Estimated by a model fitted to DFT

According to surrogate HSE06 hybrid DFT, Mn on Al's site next to Si on Al's site in wurtzite AlN in P63mc has a pair binding energy (energy cost of separating the pair) for neutral defects of 3.98 eV. According to estimated HSE06 hybrid DFT, Cl on O's site next to S on O's site in monoclinic ZrO2 in P21/c has a pair binding energy (energy cost of separating the pair) for Cl<sub>O</sub><sup>1-</sup> + S<sub>O</sub><sup>0</sup> → (Cl<sub>O</sub>–S<sub>O</sub>)<sup>1-</sup> of 0.5 eV. According to estimated HSE06 hybrid DFT, a pair made of sulfur-site carbon and molybdenum-site beryllium (C<sub>S</sub>–Be<sub>Mo</sub>) in 2H-MoS<sub>2</sub> has a pair binding energy (energy cost of separating the pair) for Be<sub>Mo</sub><sup>2-</sup> + C<sub>S</sub><sup>1-</sup> → (Be<sub>Mo</sub>–C<sub>S</sub>)<sup>3-</sup> of -0.2 eV. At the ML-estimated HSE06 hybrid DFT level, a pair made of zirconium-site arsenic and silicon-site aluminum (As<sub>Zr</sub>–Al<sub>Si</sub>) in zircon (ZrSiO<sub>4</sub>) shows a pair binding energy (energy cost of separating the pair) for Al<sub>Si</sub><sup>1-</sup> + As<sub>Zr</sub><sup>3-</sup> → (Al<sub>Si</sub>–As<sub>Zr</sub>)<sup>4-</sup> of -0.82 eV. According to ML-predicted HSE06 hybrid DFT, a pair made of interstitial nickel and hafnium-site tantalum (Ni<sub>i</sub>–Ta<sub>Hf</sub>) in HfSiO<sub>4</sub> in I4<sub>1</sub>/amd has a pair binding energy (energy cost of separating the pair) for Ta<sub>Hf</sub><sup>2-</sup> + Ni<sub>i</sub><sup>2-</sup> → (Ta<sub>Hf</sub>–Ni<sub>i</sub>)<sup>4-</sup> of 0.81 eV. At the surrogate HSE06 hybrid DFT level, a pair made of a missing zirconium atom and zirconium-site indium (V<sub>Zr</sub>–In<sub>Zr</sub>) in ordered Hf<sub>0.5</sub>Zr<sub>0.5</sub>O<sub>2</sub> in Pc (an ordered alloy) shows a pair binding energy (energy cost of separating the pair) for In<sub>Zr</sub><sup>0</sup> + V<sub>Zr</sub><sup>0</sup> → (In<sub>Zr</sub>–V<sub>Zr</sub>)<sup>0</sup> of 0.83 eV. At the ML-HSE06 hybrid DFT level, a pair made of lanthanum-site boron and aluminum-site silver (B<sub>La</sub>–Ag<sub>Al</sub>) in rhombohedral AlLaO<sub>3</sub> in R-3c shows a pair binding energy (energy cost of separating the pair) for Ag<sub>Al</sub><sup>0</sup> + B<sub>La</sub><sup>0</sup> → (Ag<sub>Al</sub>–B<sub>La</sub>)<sup>0</sup> of 1.22 eV. According to surrogate HSE06 hybrid DFT, a pair made of substitutional palladium and substitutional arsenic (Pd<sub>Si</sub>–As<sub>Si</sub>) in diamond cubic Si has a pair binding energy (energy cost of separating the pair) for neutral defects of 1.06 eV.